Mo2W5C7 -> ML-estimated electrical resistivity: 26 μΩ cm
A: Zn3NiBi3 has an ML-estimated electrical resistivity of 46.9 μΩ·cm.